Values estimated by a neural network for known or invented materials (not simulated directly):

With ML-RPBE, we obtain for La2YZnFe2Rh11(01-11) [P-3] a N adsorption energy (RPBE) of -0.68 eV. Calculations on MgGeF6 [R3] with ML-DFT (r2SCAN) yield a shear modulus μ of 37.3 GPa. With ML-r2SCAN with HSE06 band edges, we obtain for Zr2Ni on top of BP(001) (remark: this method failed a lab check) an Ec − EF at the interface of 0.92 eV. Calculations on SrYCuGaO5 [Cm] (at 300 K) with ML-DFT (r2SCAN) yield a kL (no isotope scattering) of 3.5 W/m·K. Calculations on amorphous Li0.65Zr0.35O1.02 with ML-r2SCAN+rVV10 (remark: a learned potential made the glass) yield a density (d) of 3.94 g/cm3. Calculations on Li2BeSiS4(011) [P-1] (from the bulk band edges) with ML-hybrid DFT (HSE06) yield an ionization energy of 6.71 eV. Calculations on BaPbF4 [P4/mmm] with ML-DFT (r2SCAN) yield an effective mass of electrons of 0.62 mₑ. Calculations on Ge4SF6 [P42/nmc] with ML-r2SCAN+U yield a valence-band hole effective mass of 1.51 mₑ. Calculations on Tl2MoO4 [C2] with ML-DFT (r2SCAN) yield a shear modulus μ of 9.4 GPa. Calculations on SiB2CS2 [P4/mmm] (temperature: 300) with ML-r2SCAN+rVV10 yield a mean κ_lat at 300 K with no phonon–isotope scattering (r2SCAN phonon BTE) of 116 W/m·K. With ML-hybrid DFT (HSE06), we obtain for Na2LaAsSe4 [Imma] an estimated electronic band gap of 1.95 eV. With ML-r2SCAN+rVV10, we obtain for monolayer MoS2 in contact with WSi2(110) an unrelaxed work of separation W_sep of 0.95 J/m2.